Machine-learning estimates for known or invented materials:

ML-r2SCAN and r2SCAN+rVV10 gives RbKSn2As2 in P3m1 an optical permittivity ε$_{opt}$ of 9.1.
ML-r²SCAN predicts that ordered Ba$_{0.5}$Ca$_{0.5}$S in P6$_3$/mmc, No. 194 has an ion-clamped dielectric constant (r²SCAN) of 4.59.
ML-r2SCAN+U and HSE06 gives Mg3Mn2O7 in Cmc21 an optical permittivity ε$_{opt}$ of 5.42.
ML-r²SCAN predicts that Ti(ZrO3)2 in Pa-3 has an ion-clamped dielectric constant (r²SCAN) of 5.60.
ML-r²SCAN predicts that Ba$_2$O$_3$ in I4$_1$/amd, No. 141 has an optical permittivity ε$_{opt}$ of 3.73.
ML-r²SCAN predicts that O$_{12}$PbRb$_2$V$_4$ in P4/nbm, No. 125 has an optical permittivity ε$_{opt}$ of 3.57.
ML-r²SCAN gives BiCd$_2$O$_6$Pa in R3, No. 146 an optical permittivity ε$_{opt}$ of 5.27.
ML-r²SCAN predicts that CsLiMgTe$_2$ in I$\bar{4}$m2, No. 119 has an ion-clamped dielectric constant (r²SCAN) of 4.51.
ML-r²SCAN gives K$_8$Pd$_3$PtSb$_2$Se$_{12}$ in P2$_1$/c, No. 14 an ion-clamped dielectric constant (r²SCAN) of 6.31.
ML-r²SCAN predicts that BaO$_7$Pb$_2$Ti$_2$ in Pmn2$_1$, No. 31 has an optical permittivity ε$_{opt}$ of 5.56.
ML-HSE predicts that CdI2 in P3m1 has an optical permittivity ε$_{opt}$ of 4.77.
ML-r²SCAN predicts that Ca$_2$K$_2$NpO$_6$ in C2/m, No. 12 has an ion-clamped dielectric constant (r²SCAN) of 3.24.
ML-r²SCAN gives K4As2O7 in P-3m1 an ion-clamped dielectric constant (r²SCAN) of 2.46.
ML-r2SCAN and r2SCAN+rVV10 gives CdSe$_4$Zn$_2$ in P4$_2$, No. 77 an optical permittivity ε$_{opt}$ of 7.14.
ML-r2SCANh predicts that HgK$_2$S$_2$Se$_2$Si in Fmm2, No. 42 has an optical permittivity ε$_{opt}$ of 4.52.
ML-r2SCAN and r2SCAN+rVV10 gives CdCsGdSe$_3$ in Cmcm, No. 63 an optical permittivity ε$_{opt}$ of 5.14.
ML-HSE predicts that SeS2 in P1 has an optical permittivity ε$_{opt}$ of 4.99.
ML-HSE predicts that C$_8$H$_4$MnO$_4$ in P2/c, No. 13 has an optical permittivity ε$_{opt}$ of 3.01.
ML-r²SCAN predicts that HfSnO4 in C2/c has an optical permittivity ε$_{opt}$ of 4.49.
ML-r²SCAN predicts that Ba$_8$O$_{32}$RhSr$_7$ in P1, No. 1 has an ion-clamped dielectric constant (r²SCAN) of 4.16.
ML-HSE gives O$_5$VZr$_2$ in Cc, No. 9 an optical permittivity ε$_{opt}$ of 4.91.
ML-r2SCAN and r2SCAN+rVV10 gives Rb$_4$S$_{11}$Ta$_2$ in Pca2$_1$, No. 29 an optical permittivity ε$_{opt}$ of 4.25.
ML-HSE predicts that ordered Sr$_{0.6}$Ca$_{0.4}$O in P2$_1$/m, No. 11 has an optical permittivity ε$_{opt}$ of 3.36.
ML-HSE gives Mg$_2$O$_8$SrV$_2$ in I4$_1$cd, No. 110 an optical permittivity ε$_{opt}$ of 3.41.
ML-r²SCAN gives F$_6$ORa$_2$Ti in Cc, No. 9 an ion-clamped dielectric constant (r²SCAN) of 2.75.
ML-HSE predicts that BiNpO$_4$ in P$\bar{1}$, No. 2 has an optical permittivity ε$_{opt}$ of 5.38.
ML-r²SCAN gives Sr2InVO6 in I4/m an optical permittivity ε$_{opt}$ of 5.26.
ML-r2SCAN and r2SCAN+rVV10 predicts that P$_{14}$SnZn in Pnma, No. 62 has an optical permittivity ε$_{opt}$ of 9.4.
ML-r²SCAN gives ZnCd3S4 in P-43m an ion-clamped dielectric constant (r²SCAN) of 5.50.
ML-HSEsol gives NaLi5MgTe4 in C2/c an optical permittivity ε$_{opt}$ of 4.74.
ML-HSE predicts that O$_{48}$Sb$_{16}$UW$_7$ in P1, No. 1 has an optical permittivity ε$_{opt}$ of 4.88.
ML-HSE predicts that FeO$_7$SbY$_2$ in Imma, No. 74 has an optical permittivity ε$_{opt}$ of 4.19.